{"formula": "Sn(OH)Br", "sg": "R3m", "case": "(10-11) surface", "xc": "ML-r2SCAN+rVV10", "ionisation energy [eV]": 5.97}